Surrogate-model predictions for real and hypothetical materials (not calculations).

Within ML-DFT-r2SCAN, the hexagonal GePtRh (112̄8) surface (P6₃/mmc) is found to have an E_surf of 1.5 J/m2.
Within ML-r2SCAN+rVV10, amorphous Hf69La25Al6 oxynitride with 43% N (remark: a learned potential made the glass) is found to have an energy of formation ΔE_f of -2.8 eV/atom.
monoclinic InS₅Sr₂Y (P2/m) was studied in ML-optB86b-vdW, where its estimated electronic band gap equals 1.6 eV.
Co₃Y on an a-HfO₂ substrate was studied in ML-DFT-r2SCAN (remark: a learned potential made the glass), where its ideal work of separation with unrelaxed surfaces equals 3.1 J/m2.
the trigonal GeIrO₆Zn (112̄1) surface (P3̄1c) (from the bulk band edges) was studied in ML-DFT-r2SCAN, where its valence band maximum below the vacuum level equals 6.9 eV.
Within ML-r2SCAN+rVV10 with HSE06 band edges, Pm-3n V3Sn(110) on Pm-3m BaZrO3(100) (remark: this method failed a lab check) is found to have a Schottky barrier Φ_n of 0.8 eV.
Within ML-DFT-HSE06, the cubic CdSe₅SrZn₃ (100) surface (P2₁3) (from the bulk band edges) is found to have a valence band maximum below the vacuum level of 5.8 eV.
Within ML-HSE06 + SOC, the interface of Ge₀.₃₁₂₅Si₀.₆₈₇₅ with Ge₀.₅Si₀.₅ (substrate: GaP(001)) (remark: this method failed a lab check) is found to have a hole barrier from Si₀.₆₈₇₅Ge₀.₃₁₂₅ into Si₀.₅Ge₀.₅ of -0.2 eV.
the tetragonal BaBiO₁₄PdSb (116) surface (I4/mmm) (from the bulk band edges) was studied in ML-DFT-r2SCAN, where its valence band maximum below the vacuum level equals 7.1 eV.
Within ML-DFT-r2SCAN, a-B₀.₆₈Si₀.₁₃Ti₀.₁₃Al₀.₀₆O₁.₆₃ (remark: a learned potential made the glass) is found to have an ε(0) of 4.8.
the interface of Al₀.₆₂₅In₀.₃₇₅As with GaSb₀.₆₂₅As₀.₃₇₅ (substrate: AlAs₀.₂₅Sb₀.₇₅(001)) was studied in ML-HSE06 + SOC (remark: this method failed a lab check), where its hole barrier from In₀.₃₇₅Al₀.₆₂₅As into GaAs₀.₃₇₅Sb₀.₆₂₅ equals -0.7 eV.
Within ML-r2SCAN+rVV10, cubic InSb₃ZnZr₅ (Pm3̄m) is found to have an estimated electronic band gap of 0.0 eV.
Within an ML model of the study of a defect (r2SCAN, against HSE06's band edges, with one trapped carrier's self-interaction removed), a P-for-S substitution (P_S) in rhombohedral BeCdS₂ (R3m) (remark: further charges may be stable) is found to have an E_form (mid-gap Fermi level, growth conditions favoring the defect) of 0.8 eV.
Na6RhS4 (P63mc) (at 300 K) was studied in ML-DFT-r2SCAN, where its isotopically pure κ_ph equals 1.2 W m-1 K-1.
orthorhombic CuLa₂Ni₂ (Immm) was studied in ML-DFT-r2SCAN, where its estimated electronic band gap equals 0.0 eV.
Within ML-r2SCAN+rVV10 with HSE06 band edges, ruthenium (0001) on a gallium oxide (100) (β-gallia type) substrate is found to have a Schottky barrier Φ_n of 0.6 eV.
Within ML-DFT-r2SCAN, Zr5Ge3 on BP(001) is found to have a γ_int of 0.9 J/m2.
the hexagonal Co₃Ge₃Ni₂Zn (112̄2) surface (P6₃/mcm) was studied in ML-DFT-r2SCAN, where its E_surf equals 1.3 J/m2.
tetragonal GeMgNa₂O₄ (I4̄) (temp. 300 K) was studied in ML-DFT-r2SCAN, where its isotopically pure κ_ph equals 6 W m-1 K-1.
Within ML-DFT-r2SCAN, orthorhombic Ge₂MnTi₈ (Immm) is found to have a bulk modulus B of 125 GPa.
rhombohedral Co₃Ge₄Ir₂Se₆Sn₃Ta (R3̄) was studied in ML-DFT-r2SCAN, where its shear modulus μ equals 71 GPa.
Within ML-r2SCAN+rVV10 with HSE06 band edges, a Ru-for-S substitution (Ru_S) in trigonal Ca₂S₃Sr (P3̄m1) (at the allowed chemical potentials that minimize its formation energy) (remark: further charges may be stable) is found to have an E_form (E_F at midgap) of 2.7 eV.
Within ML-r2SCAN, quasi-harmonic to first order, orthorhombic Co₃₅Hg₂Ti₂₂ (Imm2) is found to have a direction-averaged linear expansion coefficient α_L(300 K) computed with the r2SCAN functional of 9 ×10⁻⁶ K⁻¹.
Within ML-r2SCAN+rVV10 with HSE06 band edges, xenon (100) [Fm3̄m] on top of CuBSe₂ (101) [I4̄2d] is found to have a hole barrier from Xe into CuBSe₂ of -3.3 eV.
monoclinic CuO₂₀Tl₄Y₅ (P2/c) was studied in ML-DFT-r2SCAN, where its bulk modulus B equals 126 GPa.
Within ML-r2SCAN+U, Li2BaUBr8 (P2/m) is found to have an estimated electronic band gap of 1.6 eV.
rhombohedral MgPd₈Zr₃ (R3m) was studied in ML-DFT-r2SCAN, where its formation enthalpy equals -0.6 eV/atom.
the interface of magnesium telluride with indium antimonide (substrate: CdTe(001)) was studied in ML-HSE06 + SOC (remark: this method failed a lab check), where its electron barrier from MgTe into InSb equals -1.3 eV.
SiO₂/HfO₂ (amorphous, oxide dipole layer with Be/B = 75/25) was studied in ML-DFT-r2SCAN (remark: a learned potential made the glass; this method failed a lab check; the HfO2 is largely crystalline), where its threshold-voltage change (ΔV_TH) equals 0.08 V.
the interface of β-In₀.₅Al₁.₅O₃ with β-Al₀.₇₅In₀.₅Ga₀.₇₅O₃ (substrate: β-In₀.₂₅Ga₁.₇₅O₃(010)) was studied in an ML model of a dielectric-dependent hybrid + SOC (remark: this method failed a lab check), where its hole barrier from β-Al₁.₅In₀.₅O₃ into β-Al₀.₇₅In₀.₅Ga₀.₇₅O₃ equals -0.2 eV.
Within ML-DFT-r2SCAN, MgAl2SnP4 (Pmn21) is found to have a bulk modulus B of 76 GPa.
monoclinic As₄Fe₃Pd (Pm) was studied in ML-DFT-r2SCAN, where its plasma frequency equals 2.2 eV.